Output of a DFT surrogate for real and hypothetical materials.

ML-DFT (r2SCAN) predicts that the (010) surface of Ag2CdSiS4 in Pmn21 (from the bulk band edges) has a valence band maximum below the vacuum level of 5.64 eV.